Estimates, from a fitted model

Columns: ML-estimated band-gap energy [eV]; ML-estimated total thermal conductivity [W/(m K)]; ML-estimated maximum zone-centre phonon frequency [cm⁻¹]; ML-estimated bulk modulus K [GPa]
Tb$_2$Tl$_2$In$_3$Ag$_3$Te$_{10}$ = 0.80 0.42 169 33.1
Bi$_{1.53}$Dy$_{7.47}$S$_6$O$_{7.5}$ = 1.90 1.6 547 102
indium lutetium selenide (InLu$_3$Se$_6$) = 1.86 1.4 218 58
Mg$_2$Ge$_{0.7}$Si$_{0.3}$O$_4$ = 6.53 5.2 904 133
Ge$_{0.2}$Si$_{0.8}$Se$_2$ = 2.27 1.9 490 21.4
Rb1.56Ni0.58Ti7.42O16 = 2.59 2.0 917 138
barium tin bismuth selenide (Ba$_3$SnBi$_2$Se$_8$) = 0.87 0.41 218 39.1
Mn(NHfS)$_2$ = 2.06 5.1 582 126
Li$_2$Sc$_2$CdHgTe$_6$ = 1.01 0.69 297 34.2
BAl$_4$O$_6$(OH)$_3$ = 7.41 4.7 2371 123
FeSb$_2$H$_{12}$ [#2] = 3.27 2.0 2490 15.7
Li$_{1.46}$Cu$_{0.54}$ZnSnS$_4$ = 2.04 2.5 429 49.7
K$_2$Gd$_2$Sb$_2$S$_9$ = 1.97 1.0 379 30.5
C$_{1.97}$H$_4$N$_8$O$_2$Ti$_{0.03}$Zn = 3.76 2.0 3548 20.8
K$_2$TeSe$_4$ = 1.65 0.71 244 16.8
zinc tin selenide (Zn$_{0.91}$Sn$_{0.09}$Se) = 2.34 3.6 227 58
cesium lanthanum oxide (CsLaO$_2$) = 4.48 1.9 398 67
CrSb$_2$Te$_{3.68}$S$_{0.32}$ = 0.26 0.8 230 36.9
KEu(MoS$_4$)$_2$ = 1.31 1.5 495 25.2
Gd$_6$Te$_2$Hg$_3$As$_3$Cl$_{11}$ = 1.84 0.67 289 42.6
Sr$_3$Bi$_{1.06}$N$_{0.9603}$Br$_{0.0097}$O$_{0.05}$ = 0.87 1.4 273 49.8
Sr3Ru2O9 = 0.40 2.0 747 111
lanthanum indium sodium oxide (La$_2$InNaO$_5$) = 4.21 2.2 639 101
cesium titanium oxide (CsTi$_4$O$_8$) = 3.27 2.3 894 123
Ca$_9$B$_2$C$_4$Br$_8$ = 2.21 1.6 1306 37.5
Na$_2$TeW$_2$S$_9$ = 1.90 1.2 494 20.7
KCe0.8La0.2S2 = 2.46 1.6 279 41.6
Cd0.69Ni0.31S = 1.62 1.7 337 63
SrZnGeO$_4$ = 4.79 2.4 831 86
rubidium cesium iodide (Rb$_{0.85}$Cs$_{0.15}$I) [#225] = 5.67 1.2 84.3 11.1
strontium gadolinium tantalum oxide (Sr$_2$GdTaO$_6$) = 4.66 2.5 779 144
aluminum indium arsenide (Al$_{0.41}$In$_{0.59}$As) = 1.34 5.9 364 67